Output of a DFT surrogate for materials that may not exist (not calculations)

ML-HSE06 with spin–orbit coupling gives Al0.9375Ga0.0625As0.5625P0.4375/In0.75Al0.1875Ga0.0625As0.75Sb0.25, pseudomorphic on Si(001) (remark: this method failed a lab check) a conduction-band edge of In0.75Al0.1875Ga0.0625As0.75Sb0.25 above that of Al0.9375Ga0.0625As0.5625P0.4375 of -0.14 eV.